Output of a DFT surrogate for known or invented materials:

Q: What does ML-r²SCAN give for AlZn$_8$Pt$_6$ (#148)?
A: The sunlight absorbed by an opaque piece is 33 %.

Task: estimate the ML-r²SCAN result for Zr10GeTe6 (P-31m).
Answer: sunlight absorbed by an opaque piece 45 %

Task: estimate the ML-r²SCAN result for Zn$_3$PtCa$_4$ (#167).
Answer: sunlight absorbed by an opaque piece 32 %

Task: estimate the ML-r²SCAN result for Sc3Cu2Li (P4/mmm).
Answer: sunlight absorbed by an opaque piece 40 %

Task: estimate the ML-r²SCAN result for GaMg$_3$Y$_3$CaC (#189).
Answer: sunlight absorbed by an opaque piece 43 %

Task: estimate the ML-r²SCAN result for Hf$_4$C$_2$SbP (#187).
Answer: sunlight absorbed by an opaque piece 44 %

Q: What does ML-r²SCAN give for Ag4IrPt (C2/c)?
A: The sunlight absorbed by an opaque piece is 35 %.

Task: estimate the ML-r²SCAN result for AgRh$_4$Ga$_4$ (#139).
Answer: sunlight absorbed by an opaque piece 42 %

Task: estimate the ML-r²SCAN result for Pd$_2$CaSb (#166).
Answer: sunlight absorbed by an opaque piece 45 %

Task: estimate the ML-r²SCAN result for Au$_3$AgMg$_2$Ge$_4$ (#115).
Answer: sunlight absorbed by an opaque piece 33 %

Q: What does ML-r²SCAN give for Y4SnC2Sb (P-6m2)?
A: The sunlight absorbed by an opaque piece is 48 %.

Q: What does ML-r2SCAN+rVV10 give for GaPd$_5$Te$_2$ (#139)?
A: The sunlight absorbed by an opaque piece is 41 %.

Task: estimate the ML-r²SCAN result for Ti2CoRu2Si (P-3m1).
Answer: sunlight absorbed by an opaque piece 48 %

Q: What does ML-r²SCAN give for Ga$_3$ZnAg$_4$Ba$_2$ (#115)?
A: The sunlight absorbed by an opaque piece is 32 %.

Task: estimate the ML-r²SCAN result for Ti$_2$ON (#123).
Answer: sunlight absorbed by an opaque piece 16 %

Q: What does ML-r²SCAN give for W$_2$Ti$_2$S (#11)?
A: The sunlight absorbed by an opaque piece is 42 %.

Q: What does ML-r²SCAN give for AuCd$_2$Pd (#59)?
A: The sunlight absorbed by an opaque piece is 22 %.

Task: estimate the ML-r²SCAN result for Pt$_8$AcCa$_3$ (#160).
Answer: sunlight absorbed by an opaque piece 40 %

Q: What does ML-r²SCAN give for HfMg8Sc3Ni20 (Immm)?
A: The sunlight absorbed by an opaque piece is 36 %.

Q: What does ML-r²SCAN give for Fe$_4$IrNi$_3$Hf$_2$ (#115)?
A: The sunlight absorbed by an opaque piece is 39 %.

Task: estimate the ML-r²SCAN result for Ag$_5$Te$_2$Se$_2$ (#12).
Answer: sunlight absorbed by an opaque piece 62 %

Q: What does ML-r²SCAN give for TlP2Pd10Pt (P4/mmm)?
A: The sunlight absorbed by an opaque piece is 38 %.

Q: What does ML-r²SCAN give for Rh$_4$RuLa$_5$ (#123)?
A: The sunlight absorbed by an opaque piece is 43 %.

Task: estimate the ML-r2SCAN+rVV10 result for AuRh$_2$Mo$_3$In$_5$Se$_3$ (#1).
Answer: sunlight absorbed by an opaque piece 53 %